* Ir2La7Pt2 in #44: ML-DFT (r2SCAN) formation enthalpy -0.83 eV/atom